Estimates, from a fitted model

# ML-estimated fundamental gap [electron volts]; ML-estimated Debye temperature Θ_D [K]; ML-estimated enthalpy of formation from the elements [eV per atom]; ML-estimated elastic modulus [gigapascals]; ML-estimated polycrystalline bulk modulus [GPa]
Cs₂HgGe₃S₈ | 2.92 177 -0.75 28 20.4
RbNaCuSi₄O₁₀ | 3.50 412 -2.71 69 50
LiBi₀.₈Fe₀.₂O₂ | 2.37 293 -1.66 76 62
NaLiMgFe₂S₄ | 1.38 312 -1.10 56 45.8
K₂Zn₂O₃ | 3.24 346 -1.67 72 65
Hg₀.₆Sr₁.₄GeO₄ | 3.38 317 -2.31 90 93
orthorhombic CsErZnS₃ (Cmcm) | 3.35 222 -1.78 51 32.4
BaNd2Te4 | 1.43 176 -1.78 51 39.3
K5Cr3S2Cl3O16 | 2.44 232 -1.84 22 18.6
Ba₂InAsO₆ | 3.04 456 -2.47 200 147
C₂H₂NiO₄ | 3.50 356 -1.00 43 27.5
ZnCu₂Sn₀.₃₂Ge₀.₆₈S₄ | 1.90 334 -0.57 90 79
BiSeI₀.₉Cl₀.₁ | 1.29 129 -0.38 29 23.3
Cd₃As₀.₄₅P₁.₅₅ | 0.40 215 -0.21 63 63
Li₃Hg₂Te₁₁Ga₅ | 1.39 181 -0.54 39 33.5
CuCa(MoO₄)₂ | 2.23 363 -2.10 80 74
SrHf₀.₉₆Fe₀.₀₄O₃ | 4.37 475 -3.65 230 165
Y₄GeBiSbS₁₀ | 1.78 275 -1.50 73 61
Rb₂Hg₃Se₄ | 1.95 130 -0.68 29 23.2
Y3PrO6 | 5.17 446 -3.88 170 145
Ba2GeO4 | 5.10 315 -2.83 90 74
orthorhombic Ca₅TeS₄ (Immm) | 4.00 365 -2.34 90 57
Hg₃MgSe₄ | 0.67 158 -0.51 40 49.8
Fe₂.₂Ti₀.₈O₄ | 1.12 486 -2.12 140 148